{"compound": "KNb0.75Sb0.25O3/KTa0.5Sb0.5O3 on SrZr0.25Hf0.75O3(001)", "method": "an ML model of a dielectric-dependent hybrid + spin-orbit coupling", "remark": "this method failed a lab check", "valence band step from the second layer to the first layer [eV]": 0.3}
{"compound": "β-Al0.75Ga1.25O3/β-Al0.25In0.5Ga1.25O3 on β-AlGaO3(010)", "method": "an ML model of a dielectric-dependent hybrid + spin-orbit coupling", "remark": "this method failed a lab check", "valence band step from the second layer to the first layer [eV]": -0.2}
{"compound": "KNbO3/K0.5Na0.5Ta0.5Nb0.5O3 on BaZr0.5Sn0.5O3(001)", "method": "an ML model of a dielectric-dependent hybrid + spin-orbit coupling", "remark": "this method failed a lab check", "valence band step from the second layer to the first layer [eV]": 0.1}
{"compound": "Ba0.5Pb0.5Hf0.75Sn0.25O3/Sr0.5Ca0.5ZrO3 on Sr0.5Pb0.5Sn0.25Ti0.75O3(001)", "method": "an ML model of a dielectric-dependent hybrid + spin-orbit coupling", "remark": "this method failed a lab check", "valence band step from the second layer to the first layer [eV]": 0.8}
{"compound": "AgTa0.75Nb0.25O3/SrSn0.5Ti0.5O3 on SrTiO3(001)", "method": "an ML model of a dielectric-dependent hybrid + spin-orbit coupling", "remark": "this method failed a lab check", "valence band step from the second layer to the first layer [eV]": 1.1}
{"compound": "β-Al0.5Ga1.5O3/β-Al0.5In0.5GaO3 on β-Al1.25In0.25Ga0.5O3(001)", "method": "an ML model of a dielectric-dependent hybrid + spin-orbit coupling", "remark": "this method failed a lab check", "valence band step from the second layer to the first layer [eV]": -0.3}
{"compound": "Sr0.5Ca0.5TiO3/LaAl0.5Lu0.5O3 on NdGaO3(001)", "method": "an ML model of a dielectric-dependent hybrid + spin-orbit coupling", "remark": "this method failed a lab check", "valence band step from the second layer to the first layer [eV]": -0.2}
{"compound": "β-In0.25Ga1.75O3/β-Al1.5Ga0.5O3 on β-AlIn0.5Ga0.5O3(010)", "method": "an ML model of a dielectric-dependent hybrid + spin-orbit coupling", "remark": "this method failed a lab check", "valence band step from the second layer to the first layer [eV]": 0.1}
{"compound": "Y0.5Bi0.5ScO3/LaAl0.5Sc0.5O3 on SrSnO3(001)", "method": "an ML model of a dielectric-dependent hybrid + spin-orbit coupling", "remark": "this method failed a lab check", "valence band step from the second layer to the first layer [eV]": 0.9}
{"compound": "β-Al1.5In0.25Ga0.25O3/β-Al1.25In0.25Ga0.5O3 on β-Al0.75Ga1.25O3(010)", "method": "an ML model of a dielectric-dependent hybrid + spin-orbit coupling", "remark": "this method failed a lab check", "valence band step from the second layer to the first layer [eV]": -0.1}
{"compound": "Ba0.5Ca0.5Sn0.5Ti0.5O3/BiGa0.5In0.5O3 on SrTiO3(001)", "method": "an ML model of a dielectric-dependent hybrid + spin-orbit coupling", "remark": "this method failed a lab check", "valence band step from the second layer to the first layer [eV]": -1.4}
{"compound": "SrHfO3/CaTiO3 on La0.5Y0.5ScO3(001)", "method": "an ML model of a dielectric-dependent hybrid + spin-orbit coupling", "remark": "this method failed a lab check", "valence band step from the second layer to the first layer [eV]": -0.6}